Rough figures, taken from calculations and perturbed at random

HZO (HfZrO₄) (Pc), Ta replacing Hf next to a Zr monovacancy, modeled as an ordered alloy; approximate HSE (remark: the host may rearrange around Ta_Hf–v_Zr(0); Ta_Hf–v_Zr can rearrange into a lower defect; v_Zr(0) can rearrange into a lower defect; the host may rearrange around v_Zr(0); v_Zr can rearrange into a lower defect); binding energy E_b (neutral pair from neutral constituents, positive means attraction) 3.63 eV
wurtzite GaN (P63mc), Cd on Ga's site next to Cd on Ga's site; approximate HSE; binding energy E_b (neutral pair from neutral constituents, positive means attraction) 0.13 eV
β-silicon nitride, Fe diffusing interstitially, neutral, unpaired electrons: 2; approximate HSE; migration barrier E_m in the [0 0 1] direction 0.26 eV
ZrSiO4 (I41/amd), H migration by the interstitial mechanism, zircon-type, charge +1; approximate HSE; migration barrier E_m in the [0 0 1] direction 0.02 eV
monoclinic HfO2 (P21/c), Mg on Hf's site; approximate HSE (remark: the host may rearrange around Mg_Hf(+1)); charge-state transition level (+/0) referenced to the VBM 0.45 eV
alpha-alumina (R3̄c), C replacing O next to Si replacing Al; approximate HSE (remark: the host may rearrange around C_O–Si_Al(+7); C_O–Si_Al(+7) may not be converged; C_O–Si_Al(+5) has rearranged away from the named sites; C_O–Si_Al(+5) may not be converged; the host may rearrange around C_O–Si_Al(+5)); charge-state transition level (7+/5+) under the CBM 7.61 eV
α-quartz silica (P3₂21), C replacing Si next to Mg replacing Si; approximate HSE (remark: C_Si–Mg_Si can rearrange into a lower defect); binding energy E_b ((C_Si–Mg_Si)⁻ formed from C_Si⁰ + Mg_Si⁻, positive means attraction) 1.02 eV
bulk 2H-tungsten diselenide, Ta diffusing interstitially, neutral, unpaired electrons: 5; approximate r²SCAN (remark: If the spin changes on the way, to 1 unpaired electrons, the barrier in r2SCAN could be as low as 1.43 eV; If the spin changes on the way, to 3 unpaired electrons, the barrier in r2SCAN in the smaller cell could be as low as 1.36 eV); E_m in the (0 0 1) plane 1.57 eV
diamond-cubic germanium (Fd3̄m), substitutional C atom next to interstitial Li; approximate HSE; binding energy E_b (Fermi energy at mid-gap, positive means attraction) -0.25 eV
C (Fd-3m), Be on C's site next to O on C's site; approximate HSE; charge-state transition level (+/0) referenced to the VBM 0.79 eV
c-silicon, substitutional Bi atom next to interstitial N; approximate HSE; binding energy E_b ((Bi_Si–Nᵢ)²⁺ formed from Bi_Si⁺ + Nᵢ⁺, positive means attraction) 0.3 eV
ordered zinc-blende InGaAs₂, vacancy-assisted diffusion of substitutional Sb on As sites, +1 charge state; approximate r²SCAN; barrier to long-range migration in three dimensions 2.64 eV
h-BN (P63/mmc), C on B's site next to Mg on B's site; approximate HSE; binding energy E_b (neutral pair from neutral constituents, positive means attraction) 3.86 eV
3C-gallium phosphide, Zn replacing Ga next to a Ga monovacancy; approximate HSE (remark: Zn_Ga–v_Ga(-1) can rearrange into a lower defect; the host may rearrange around Zn_Ga–v_Ga(-1); the host may rearrange around Zn_Ga–v_Ga(-2); Zn_Ga–v_Ga can rearrange into a lower defect); charge-state transition level (-/2-) under the CBM 1.12 eV
zinc-blende gallium arsenide, vacancy-assisted diffusion of substitutional Ca on Ga sites, -4 charge state; approximate r²SCAN (remark: The guest and the vacancy have formal charges of one sign, so they may repel, and be kept together only by the definition; The r2SCAN search in 216 sites also met a path whose top is at only about 1.9 eV; The lowest form's or the saddle's largest moves, in the smaller cell and then in HSE06, add up to over 0.8 Å, so HSE06's value is less sure); barrier to long-range migration in three dimensions 2.37 eV
IGZO (InGaZnO₄) (P2/m), W replacing In next to a Zn antisite on the Ga site, modeled as an ordered alloy; approximate HSE; binding energy E_b ((W_In–Zn_Ga)⁰ formed from W_In⁺ + Zn_Ga⁻, positive means attraction) 0.29 eV
4H-SiC (P63mc), B on C's site; approximate HSE; charge-state transition level (0/-) referenced to the VBM 0.32 eV
hafnon (hafnium silicate), La replacing Hf next to Ti replacing Hf; approximate HSE; binding energy E_b ((La_Hf–Ti_Hf)⁰ formed from La_Hf⁰ + Ti_Hf⁰, positive means attraction) 0.66 eV
rhombohedral LaAlO3 (R-3c), N on O's site next to Sr on La's site; approximate HSE; binding energy E_b ((N_O–Sr_La)²⁺ formed from N_O³⁺ + Sr_La⁻, positive means attraction) 0.64 eV
BAs (F-43m), Cl migration by the interstitial mechanism, zinc-blende, charge +1; approximate r²SCAN; barrier to long-range migration in three dimensions 1.28 eV
hexagonal La2O3 (P-3m1), Al on La's site next to Hf on La's site; approximate HSE; charge-state transition level (+/-) referenced to the VBM 4.95 eV
bixbyite In2O3 (Ia-3), Sn on In's site next to a vacancy of In; approximate HSE; binding energy E_b ((Sn_In–V_In)²⁻ formed from Sn_In⁺ + V_In³⁻, positive means attraction) 0.99 eV
cubic Y2O3 (Ia-3), Al on Y's site next to interstitial H; approximate HSE; charge-state transition level (+/-) referenced to the VBM 3.86 eV
wurtzite zinc oxide, N replacing O next to Na replacing Zn; approximate HSE (remark: at or just beyond a band edge in HSE06); charge-state transition level (-/2-) referenced to the VBM 2.75 eV
cuprite cuprous oxide, Li diffusing interstitially, +1 charge state; approximate r²SCAN; barrier to long-range migration in three dimensions 0.07 eV
zinc-blende ZnS, Al replacing Zn next to Al replacing Zn; approximate HSE; binding energy E_b ((Al_Zn–Al_Zn)⁰ formed from Al_Zn⁺ + Al_Zn⁺ + 2 e⁻, positive means attraction) 0.11 eV
rhombohedral lithium tantalate, Ag diffusing interstitially, +2 charge state, unpaired electrons: 1; approximate r²SCAN; E_m in the (0 0 1) plane 1.57 eV
monoclinic zirconia, Y replacing Zr next to interstitial F; approximate HSE (remark: Y_Zr–F_i can rearrange into a lower defect; F_i can rearrange into a lower defect); binding energy E_b ((Y_Zr–Fᵢ)²⁻ formed from Y_Zr⁻ + Fᵢ⁻, positive means attraction) 0.51 eV
sphalerite zinc selenide, Zn monovacancy; approximate HSE (remark: the host may rearrange around v_Zn(+1)); charge-state transition level (+/0) referenced to the VBM 0.47 eV
BeO (P63mc), In migration by the vacancy mechanism, wurtzite, on Be's site, paired with a vacancy of Be, charge -1; approximate r²SCAN; E_m in the (0 0 1) plane 2.06 eV
rutile tin dioxide (P4₂/mnm), Nb replacing Sn next to a Sn monovacancy; approximate HSE (remark: the host may rearrange around Nb_Sn–v_Sn(0); Nb_Sn–v_Sn can rearrange into a lower defect); charge-state transition level (0/2-) referenced to the VBM 1.94 eV